At the ML model of a dielectric-dependent hybrid+SOC level, the junction between Ba0.5Ca0.5ZrO3 and Ba0.5Pb0.5ZrO3 on a (001) Ba0.5Ca0.5ZrO3 substrate (remark: this method failed a lab check) shows an electron barrier from the first layer into the second of -0.32 eV.